Neural-network predictions.

formula	method	segregation free energy at grain boundaries (ΔF_seg) [eV]
Rh in Pd at 700 K	ML-DFT (r2SCAN)	-0.11
Tc in the W matrix (T = 500 K)	ML-DFT (r2SCAN)	-0.65
Te in the Cu matrix (T = 500 K)	ML-DFT (r2SCAN)	-0.96
Sr in the Co matrix (T = 550 K)	ML-DFT (r2SCAN)	-2.00
Re in the Cu matrix (T = 900 K)	ML-DFT (r2SCAN)	-0.26
Cr in Au at 900 K	ML-DFT (r2SCAN)	-0.09
Ga in the Cu matrix (T = 500 K)	ML-DFT (r2SCAN)	-0.23
Cd in the Mo matrix (T = 700 K)	ML-DFT (r2SCAN)	-0.99